crystal	space group	case	theory	remark	result
GaInS3(010)	Cc	-	ML-r2SCAN+rVV10	-	ionization energy 6.3 eV
CsK3MgBr6	R-3c	Ba substitutional on Cs	ML-r2SCAN+rVV10 with HSE06 band edges	further charges may be stable	E(0/1-) - E_VBM 5.1 eV
Nb2O5(110) covered by Zn(0001)	-	-	ML-r2SCAN+rVV10 with HSE06 band edges	-	Schottky barrier height for electrons 0.9 eV
niobium	P63/mmc	dilute solid solution of barium	ML-r2SCAN	-	enthalpy of dissolution of the solute from its elemental form 4.2 eV
C5H8ClSb5O6	P-1	-	ML-r2SCAN+rVV10	-	m_e* 1.4 m₀
TaRh3 deposited on diamond(001)	-	-	ML-r2SCAN with HSE06 band edges	this method failed a lab check	Schottky barrier height for electrons 4.3 eV
Sc7Si2S2	Imm2	pair of Si_S and S_Si antisite defects, charge: 0	ML-r2SCAN	-	E_f (close antisite pair) 0.6 eV
AcHTe	P63/mmc	-	ML-HSE06	-	estimated band-gap energy 2.7 eV
Zn2BiSb3	P41	-	ML-r2SCAN+rVV10	-	estimated band-gap energy 0.5 eV
CaY2O4	P3m1	-	ML-r2SCAN+rVV10	-	estimated band-gap energy 4.1 eV
amorphous Cu67Pb33 oxide	-	-	ML-r2SCAN+rVV10	a learned potential made the glass	ΔE_f -1.1 eV atom⁻¹
BeSiAs2	I-42d	Be vacancy, in the growth that favours it most	ML-r2SCAN+rVV10 with HSE06 band edges	further charges may be stable	E_form (E_F at midgap) 1.6 eV
amorphous Ti-doped SiO2 (12 cation % Ti)	-	-	an ML model of a learned potential	-	mass per unit volume 2.2 g/cm³
gold(III) oxide	R-3c	-	ML-r2SCAN	-	bulk modulus 137 GPa
mazorite (barium phosphate)	-	La substitutional on Ba	ML-r2SCAN with HSE06 band edges	further charges may be stable	E(1+/0) - E_VBM 6.0 eV
ordered ZnSiAs1.5P0.5	C2	H interstitial, in the growth that favours it most	ML-r2SCAN with HSE06 band edges	further charges may be stable	E_form (E_F at midgap) 1.8 eV
Sr0.5Pb0.5HfO3/Sr0.5Ca0.5ZrO3 heterojunction, (001) orientation, at the in-plane lattice constant of LaInO3	-	-	an ML model of a dielectric-dependent hybrid+SOC	this method failed a lab check	conduction band offset of Sr0.5Ca0.5ZrO3 with respect to Sr0.5Pb0.5HfO3 0.4 eV
GaW(PO4)3(01-12)	R-3	-	ML-r2SCAN	-	surface energy 0.8 J m⁻²
YRh deposited on AlSb(001)	-	-	ML-r2SCAN	-	interface energy -0.1 J m⁻²
ordered Mg0.5Zn0.5S	P-4m2	P substitutional on S	ML-r2SCAN with HSE06 band edges	further charges may be stable	E(0/1-) - E_VBM 1.6 eV
Sn-terminated CaSnO3(010) covered by Zn(0001)	-	-	ML-r2SCAN+rVV10 with HSE06 band edges	-	Schottky barrier height for electrons 1.1 eV
Hf2TeO6	P21	Hf vacancy, in the growth that favours it most	ML-r2SCAN with HSE06 band edges	further charges may be stable	E_form (E_F at midgap) 2.0 eV
CuP15	P-1	-	ML-r2SCAN and r2SCAN+rVV10	-	high-frequency dielectric constant 10
barium aluminate(100)	Pnma	-	an ML model of the study of adsorption in HSE06+D4 (starting from r2SCAN's structures)	-	energy of adsorption of fluorine from D4-corrected HSE06 0.1 eV